Surrogate-model predictions

Task: estimate the ML-estimated r²SCAN+rVV10 result for the P3121 GeO2(10-10)/Pnna BiTaO4(010) interface.
Answer: W_sep 1.2 J/m2

Task: estimate the ML-estimated r²SCAN+rVV10 result for the Pm-3m RuAl(100)/Fd-3m PrMg2(111) interface.
Answer: W_sep 4.4 J/m2

Q: What does ML-estimated r²SCAN+rVV10 give for the Pm-3m TbMg(100)/I41/a CaWO4(001) interface (remark: this method failed a lab check: work of separation)?
A: The W_sep is 2.5 J/m2.

Task: estimate the ML-estimated r²SCAN+rVV10 result for the I41md TaAs(103)/R-3m RbLaS2(0001) interface (remark: this method failed a lab check: work of separation).
Answer: W_sep 0.4 J/m2